# Surrogate-model predictions (not simulated directly)

With ML-r2SCAN, we obtain for YO(OAg) (space group P2₁/m) a phonon free energy F_ph(298 K) of 9 meV/atom.